Estimates, from a fitted model

Columns: ML-estimated bandgap [electron volts]; ML-estimated mean atomic volume [Å³]
Ga1.85Cu0.12Se2.88 is 1.95 24.4
TaK(IF4)2 is 2.90 19.28
Li0.1Zn0.9Ge1.6Ga0.4N3 is 3.16 11.66
AsFeGeO6 is 2.59 10.79
Ca3Ta3ZnNO10 is 3.49 12.50
Tl2Pt2O7 is 1.34 12.12
Al2ZnTe2Se2 is 2.75 27.0
TiSO is 1.18 14.86
Cr0.95Lu0.05S3 is 1.13 18.62
Na6Mg2Sn3Bi10Se26 is 0.78 27.1
AlCoO3 is 2.43 8.56
Zn0.44Mn0.56Ga2Se4 is 2.45 24.4
La2Co2Se2S3 is 0.82 21.1
C17H16N2O0.97Se0.03 is 2.28 9.66
Ca2CuIClO2 is 1.90 18.99
Pr3WO6I3 is 2.67 20.0
Zn2AsN3 is 2.85 11.62
SiTeO3 is 4.32 14.96
CsLaSe2O8 (space group P21/c) is 5.10 16.52
KBi2Br7 is 2.69 34.2
BaEr1.94Y0.06S4 is 2.81 25.1
Cs2Ge2Cd3S8 is 3.06 27.6
Ag0.95Cu0.05CrO2 is 2.65 11.86
K8Zn17.07Cu0.93Sb28 is 0.65 28.3